ML-DFT-r2SCAN predicts that Sr2Rb2TlF7 in C2/m, #12 has a r2SCAN gap without the coupling of 5.0 eV.
ML-DFT-r2SCAN gives Al3AgPtRhZr3 in P-6, #174 an interband ε2 (0.5 eV) of 23.